ZnGaSbSe (space group R3m), interstitial Se diffusion, path: the easiest; ML-r2SCAN+rVV10 on a learned potential's paths; migration barrier 0.59 eV
Cr2CoIr8 (space group Pbam), Co–Ir exchange defect, charge: 0; ML-r²SCAN; energy to exchange two nearby atoms -0.07 eV